At the ML-r²SCAN level, Ba3Zr on an a-Al2O3 substrate, with 7 interfacial O atoms per nm² (remark: a learned potential made the glass) shows a rigid work of separation of 2.36 J m⁻².